Machine-learning estimates, not calculations

α-Al2O3, pair made of a Ga dopant on an Al site and a Fe dopant on an Al site (Ga_Al–Fe_Al) by ML-estimated DFT-HSE06 (remark: shallow levels aren't counted) → transition level above valence band (0/-1) 4.24 eV
monoclinic Ga2O3, pair made of a P dopant on an O site and a Fe dopant on a Ga site (P_O–Fe_Ga) by ML-DFT-HSE06 (remark: shallow levels aren't counted) → transition level above valence band (+5/+4) 1.08 eV